# Learned estimates of DFT results for known or invented materials

According to ML-DFT-r2SCAN, Ag3BeHg3La3Se10 (space group #4) has an average lattice thermal conductivity κ_L at room temperature without isotope scattering (Boltzmann transport equation, r2SCAN) of 0.36 W/(m K).
At the ML-DFT-r2SCAN level, Cu2InBSe4 (space group I-4) (at 300 K) shows a k_L (no isotope scattering) of 3.4 W/(m K).
At the ML-DFT-r2SCAN level, Fe3LaO9RaTe (space group #2) shows an average lattice thermal conductivity κ_L at room temperature without isotope scattering (Boltzmann transport equation, r2SCAN) of 1.98 W/(m K).
According to ML-DFT-r2SCAN, Cd2Nb2O7 (cadmium niobate) (space group #12) (T/K = 300) has a k_L (no isotope scattering) of 2.68 W/(m K).
At the ML-DFT-r2SCAN level, ZnGa2S4 (zinc gallium sulfide) (space group #122) shows an average lattice thermal conductivity κ_L at room temperature without isotope scattering (Boltzmann transport equation, r2SCAN) of 14.4 W/(m K).
At the ML-r2SCAN+rVV10 level, HgMg3Se2Te2 (space group #215) (T/K = 300) shows a k_L (no isotope scattering) of 2.31 W/(m K).
At the ML-DFT-r2SCAN level, Ba2CrO6Sb (space group #225) (T/K = 300) shows a k_L (no isotope scattering) of 10.0 W/(m K).
At the ML-r2SCAN+U level, Mg2O4Zr (space group #91) (T/K = 300) shows a k_L (no isotope scattering) of 11.2 W/(m K).
At the ML-r2SCAN+rVV10 level, CsCuZrSe3 (space group Cmcm) shows an average lattice thermal conductivity κ_L at room temperature without isotope scattering (Boltzmann transport equation, r2SCAN) of 1.88 W/(m K).
According to ML-r2SCAN+rVV10, MgTe3Zn2 (space group #9) has an average lattice thermal conductivity κ_L at room temperature without isotope scattering (Boltzmann transport equation, r2SCAN) of 11.8 W/(m K).
According to ML-DFT-r2SCAN, LiTaTeO6 (space group P-31c) (temperature: 300) has an average lattice thermal conductivity κ_L at room temperature without isotope scattering (Boltzmann transport equation, r2SCAN) of 4.5 W/(m K).
At the ML-DFT-r2SCAN level, Cd7Mg2S10Zn (space group #63) (temperature: 300) shows an average lattice thermal conductivity κ_L at room temperature without isotope scattering (Boltzmann transport equation, r2SCAN) of 4.7 W/(m K).
At the ML-r2SCAN+rVV10 level, Th8H30C16N3 (space group #42) (T/K = 300) shows a k_L (no isotope scattering) of 3.5 W/(m K).
At the ML-DFT-r2SCAN level, DyFO3Se (space group #62) (T/K = 300) shows a k_L (no isotope scattering) of 2.51 W/(m K).
At the ML-DFT-r2SCAN level, GdTaO4 (space group C2/c) (at 300 K) shows a k_L (no isotope scattering) of 5.5 W/(m K).
According to ML-DFT-r2SCAN, RuTeTi (space group #216) (T/K = 300) has a k_L (no isotope scattering) of 21.2 W/(m K).
At the ML-r2SCAN+rVV10 level, Cs2K4Te3 (space group #160) (T/K = 300) shows a k_L (no isotope scattering) of 0.64 W/(m K).
At the ML-DFT-r2SCAN level, Al3HLiN3O (space group #12) (T/K = 300) shows a k_L (no isotope scattering) of 30.8 W/(m K).
According to ML-r2SCAN+rVV10, BiSbSe3 (space group P2/m) has an average lattice thermal conductivity κ_L at room temperature without isotope scattering (Boltzmann transport equation, r2SCAN) of 1.49 W/(m K).
At the ML-DFT-r2SCAN level, SrHgSbF (space group P4/nmm) (at 300 K) shows a k_L (no isotope scattering) of 1.06 W/(m K).
According to ML-DFT-r2SCAN, SmPO4 (samarium(III) phosphate) (space group #10) (T/K = 300) has a k_L (no isotope scattering) of 4.5 W/(m K).
According to ML-DFT-r2SCAN, AuGa2Li6O12Y3 (space group #166) (temperature: 300) has an average lattice thermal conductivity κ_L at room temperature without isotope scattering (Boltzmann transport equation, r2SCAN) of 4.6 W/(m K).
According to ML-r2SCAN+rVV10, Cd16TeSe14S (space group F-43m) has an average lattice thermal conductivity κ_L at room temperature without isotope scattering (Boltzmann transport equation, r2SCAN) of 3.9 W/(m K).
At the ML-r2SCAN+U+rVV10 level, Cl6CrK3 (space group #167) (T/K = 300) shows a k_L (no isotope scattering) of 0.74 W/(m K).